Surrogate-model predictions

Task: estimate the surrogate r2SCAN+rVV10 result for a NaCl-type PaAs(100)/cubic indium antimonide (100) junction (remark: this method failed a lab check: work of separation).
Answer: ideal work of separation (W_sep) 1 J/m²

Q: What does surrogate r2SCAN+rVV10 give for a trigonal platinum disulfide (0001)/6H silicon carbide (0001)B junction?
A: The ideal work of separation (W_sep) is 0.9 J/m².

Q: What does surrogate r2SCAN+rVV10 give for CuZn(110) deposited on CrB-structured tantalum monoboride (101) (remark: this method has passed no lab check, and failed one on pairs that react)?
A: The separation work is 3.3 J/m².

Task: estimate the surrogate r2SCAN+rVV10 result for Cmcm Pd3Te2(110) on Pm-3m LaSn3(100).
Answer: ideal work of separation (W_sep) 1.9 J/m²